Mg2YAs2 in P-6m2 / ML-r2SCAN+rVV10 / estimated band gap Eg 0.00 eV
Ca3PN2 in Cmcm, (130) slab / ML-r²SCAN / vacuum work function 2.77 eV
SrLi2Se2 in P-3m1 / ML-r2SCAN+rVV10 / K0 39.6 GPa
Cu(111) coating on C49-structured TiSi2(111) / ML-r2SCAN+rVV10 (remark: this method failed a lab check) / interface separation energy 2.76 J m⁻²
amorphous Al0.73La0.27O0.6N0.6 / ML-r2SCAN+rVV10 (remark: a learned potential made the glass) / Young's modulus (Y) 134 GPa
Cd2GeS4 in Pnma / ML-r2SCAN and HSE06 / static k value 10.0
amorphous La0.79Al0.21O1.5 / ML-r2SCAN+rVV10 (remark: a learned potential made the glass) / E_form -3.61 eV atom⁻¹
AuCo7Zn12Sr3 in Fm-3m, V_Co×, Co-rich growth conditions / ML-r²SCAN / defect formation energy 0.43 eV
alpha-Ta, isolated Rh solute atom / ML-r²SCAN / impurity solution energy relative to its pure element -1.49 eV
ScSr2TeO6 in R-3, V_O×, O-rich growth conditions / ML-r²SCAN / defect formation energy 3.25 eV
β-AlGaO3/β-Al0.75In0.5Ga0.75O3 heterostructure (substrate: β-Al1.5In0.5O3(001)) / an ML model of a dielectric-dependent hybrid + spin-orbit coupling (remark: this method failed a lab check) / valence band offset ΔEv (positive if lower in β-Al0.75In0.5Ga0.75O3) -0.24 eV
InNaK2As2 in Ibam, (101) slab / ML-r2SCAN+rVV10 / surface energy σ 0.47 J m⁻²
PdFeCo2S6 in R3 / ML-r²SCAN / plasma energy ħω_p 1.68 eV
RuZn2MnMg2N5 in Pc / ML-r²SCAN / formation energy per atom -0.39 eV atom⁻¹
GaZn2CuY4 in R-3m, (11-20) slab / ML-r²SCAN / vacuum work function 3.54 eV
amorphous Co73B10P14Mn3 / ML-r²SCAN (remark: a learned potential made the glass; the modulus is about 15% above a fully relaxed glass's) / Young's modulus (Y) 167 GPa
Fm-3m RbF(100)/R3m KBrO3(11-20) junction / ML-r2SCAN+rVV10 with HSE06 band edges / valence band offset ΔEv (positive if lower in KBrO3) -0.77 eV
Be4Pd2Se5S in Pm, interstitial H / an ML model of the study of a defect (r2SCAN+rVV10, against HSE06's band edges) (remark: further charges may be stable) / defect formation energy at mid-gap under the most favorable growth conditions 1.61 eV
Rh2Ni6Mn in C2/m / ML-r²SCAN / estimated band gap Eg 0.00 eV
Ti2N/Ge(111) interface / ML-r2SCAN with HSE06 band edges (remark: this method failed a lab check) / n-type Schottky barrier 0.53 eV
CdAlSc6Mg4S15 in P2_1/c / ML-r²SCAN (remark: without LO-TO splitting) / highest Γ-point phonon frequency 394 cm⁻¹
Zr3Si2 on GaN(10-10) / ML-r2SCAN with HSE06 band edges (remark: this method failed a lab check) / n-type Schottky barrier 0.77 eV
Sn2Co2YLaC in I4mm, (213) slab / ML-r²SCAN / surface energy σ 1.16 J m⁻²
amorphous Hf60Al22Y11Sc7 oxide / ML-r²SCAN (remark: a learned potential made the glass) / low-frequency dielectric constant 17.2